The point defect Sc_Bi in BiScTeO₆ (P312, #149) was studied in ML-r²SCAN with HSE06 band edges (remark: further charges may be stable), where its transition level above valence band (0/-1) equals 3.2 eV.

Within ML-HSE06, the point defect Rh_H in H₁₆C₁₁N₈ (P2₁/c, #14) (remark: further charges may be stable) is found to have a transition level above valence band (0/-1) of 3.0 eV.

The point defect N_O in AgAlO₂ (R3̄m, #166) was studied in ML-HSE06 (remark: further charges may be stable), where its transition level above valence band (0/-1) equals 1.0 eV.

Within ML-HSE06, the point defect S_O in ZrO₂ (P2₁/c, #14) (remark: further charges may be stable) is found to have a transition level above valence band (0/-1) of 5.2 eV.